Predictions of a model fitted to DFT for real and hypothetical materials

With ML-r2SCAN+rVV10, we obtain for LaAlGa2Bi2S9 in Pc (at 300 K) a specific-heat-weighted anharmonic phonon linewidth in percent of frequency of 3.65.

With ML-r2SCAN+rVV10, we obtain for cadmium diiodide in Ibam, #72 (at 300 kelvin) a specific-heat-weighted anharmonic phonon linewidth in percent of frequency of 5.93.

With ML-r2SCAN, we obtain for TePt$_2$O$_6$ in P$\bar{3}$1m, #162 (at 300 kelvin) a specific-heat-weighted anharmonic phonon linewidth in percent of frequency of 0.81.

With ML-r2SCAN, we obtain for TiPtO$_4$ in P$\bar{1}$, #2 (at 300 kelvin) a specific-heat-weighted anharmonic phonon linewidth in percent of frequency of 1.47.

With ML-r2SCAN, we obtain for InGeNbO$_6$ in P4$_2$nm, #102 (at 300 kelvin) a specific-heat-weighted anharmonic phonon linewidth in percent of frequency of 1.89.

With ML-r2SCAN, we obtain for Gd4B4O11F2 in C2/c (at 300 K) a specific-heat-weighted anharmonic phonon linewidth in percent of frequency of 2.97.

With ML-r2SCAN, we obtain for Na$_2$HgS$_2$ in Pbca, #61 (at 300 kelvin) a specific-heat-weighted anharmonic phonon linewidth in percent of frequency of 5.00.

Calculations on spinel cobalt rhodium oxide (at 300 kelvin) with ML-r2SCAN+U yield a specific-heat-weighted anharmonic phonon linewidth in percent of frequency of 0.37.

With ML-r2SCAN+U, we obtain for Zn2Sn3O8 in P1 (at 300 K) a specific-heat-weighted anharmonic phonon linewidth in percent of frequency of 1.48.

Calculations on Cd$_4$BeS$_5$ in I$\bar{4}$, #82 (at 300 kelvin) with ML-r2SCAN yield a specific-heat-weighted anharmonic phonon linewidth in percent of frequency of 1.62.

Calculations on K$_2$NaAlH$_6$ in R$\bar{3}$m, #166 (at 300 kelvin) with ML-r2SCAN yield a specific-heat-weighted anharmonic phonon linewidth in percent of frequency of 3.40.

Calculations on Cu$_2$Mo$_3$O$_8$ in P6$_3$mc, #186 (at 300 kelvin) with ML-r2SCAN+U yield a specific-heat-weighted anharmonic phonon linewidth in percent of frequency of 2.54.

With ML-r2SCAN, we obtain for Zn$_3$InCr$_8$S$_{16}$ in R3m, #160 (at 300 kelvin) a specific-heat-weighted anharmonic phonon linewidth in percent of frequency of 0.62.

Calculations on NiIn$_2$F$_9$ in P321, #150 (at 300 kelvin) with ML-r2SCAN+U yield a specific-heat-weighted anharmonic phonon linewidth in percent of frequency of 3.64.

With ML-r2SCAN+rVV10, we obtain for Ag2ZnSiTe3S in Cm (at 300 K) a specific-heat-weighted anharmonic phonon linewidth in percent of frequency of 5.23.

Calculations on YbBi$_2$O$_4$Cl in P4/mmm, #123 (at 300 kelvin) with ML-r2SCAN yield a specific-heat-weighted anharmonic phonon linewidth in percent of frequency of 2.43.

With ML-r2SCAN, we obtain for Sr$_2$Sn in Pnma, #62 (at 300 kelvin) a specific-heat-weighted anharmonic phonon linewidth in percent of frequency of 1.97.

Calculations on Ni3BO8 in C222 (at 300 K) with ML-r2SCAN yield a specific-heat-weighted anharmonic phonon linewidth in percent of frequency of 1.06.

Calculations on GeAsSe in Pnna, #52 (at 300 kelvin) with ML-r2SCAN+rVV10 yield a specific-heat-weighted anharmonic phonon linewidth in percent of frequency of 0.70.

With ML-r2SCAN, we obtain for IrPa$_3$O$_9$ in Pbcn, #60 (at 300 kelvin) a specific-heat-weighted anharmonic phonon linewidth in percent of frequency of 1.96.

Calculations on Na$_4$Ac$_3$PuS$_8$ in R$\bar{3}$m, #166 (at 300 kelvin) with ML-r2SCAN+rVV10 yield a specific-heat-weighted anharmonic phonon linewidth in percent of frequency of 3.49.

With ML-r2SCAN, we obtain for CsCa$_{12}$Si$_4$O$_{18}$(SeO$_4$)$_2$F in R$\bar{3}$m, #166 (at 300 kelvin) a specific-heat-weighted anharmonic phonon linewidth in percent of frequency of 2.48.

With ML-r2SCAN+rVV10, we obtain for RbDyMgSe3 in Cm (at 300 K) a specific-heat-weighted anharmonic phonon linewidth in percent of frequency of 1.82.

With ML-r2SCAN, we obtain for BaZn$_2$V$_2$O$_8$ in R$\bar{3}$, #148 (at 300 kelvin) a specific-heat-weighted anharmonic phonon linewidth in percent of frequency of 3.31.

Calculations on Rb$_4$La$_3$YTe$_8$ in R$\bar{3}$m, #166 (at 300 kelvin) with ML-r2SCAN+rVV10 yield a specific-heat-weighted anharmonic phonon linewidth in percent of frequency of 1.43.

With ML-r2SCAN, we obtain for Sb$_3$ScGeS$_7$ in P6$_3$, #173 (at 300 kelvin) a specific-heat-weighted anharmonic phonon linewidth in percent of frequency of 3.02.

With ML-r2SCAN+rVV10, we obtain for SiAs$_4$Te$_8$ in F$\bar{4}$3m, #216 (at 300 kelvin) a specific-heat-weighted anharmonic phonon linewidth in percent of frequency of 4.62.

With ML-r2SCAN+U, we obtain for AcMoO4 in C2/c (at 300 K) a specific-heat-weighted anharmonic phonon linewidth in percent of frequency of 3.28.

With ML-r2SCAN, we obtain for Cd$_3$(BO$_3$)(PO$_4$) in Cm, #8 (at 300 kelvin) a specific-heat-weighted anharmonic phonon linewidth in percent of frequency of 5.33.

Calculations on SrSnSi2O6 in Cmcm (at 300 K) with ML-r2SCAN yield a specific-heat-weighted anharmonic phonon linewidth in percent of frequency of 2.14.

Calculations on hafnium nickel stannide in F$\bar{4}$3m, #216 (at 300 kelvin) with ML-r2SCAN yield a specific-heat-weighted anharmonic phonon linewidth in percent of frequency of 0.51.

Calculations on Ba2Mg3O5 in Cmc21 (at 300 K) with ML-r2SCAN yield a specific-heat-weighted anharmonic phonon linewidth in percent of frequency of 2.57.